Compound & Symmetry & Theory & Shear elastic modulus [GPa] \\
\hline
Re$_{2}$NiOs & P2/m & ML-r²SCAN & 190 \\
LaMg$_{6}$Ge$_{2}$ & C2/m & ML-GGA-PBEsol & 29.1 \\
NaLiNb2Mo2O12 & R3 & ML-r²SCAN+rVV10 & 44.8 \\
CaMgTi$_{6}$ & Amm2 & ML-r²SCAN & 36.1 \\
Sr$_{2}$HfCu$_{4}$Sb$_{3}$Se$_{8}$ & P4mm & ML-r²SCAN & 24.5 \\
YZr$_{2}$Zn$_{6}$ & P6/mmm & ML-r²SCAN+rVV10 & 69 \\
Y7Ni2Zn & P4/mbm & ML-r²SCAN & 21.0 \\
PtSnSb & P2$_{1}$/c & ML-r²SCAN & 55 \\
BeCuGe & P6$_{3}$/mmc & ML-r²SCAN & 30.3 \\
CsRb$_{2}$H$_{3}$ & Pnnm & ML-r²SCAN & 7.6 \\
Nb6CuSi & Pm-3 & ML-r²SCAN & 69 \\
Sc5TiAu6 & Immm & ML-r²SCAN & 36.1 \\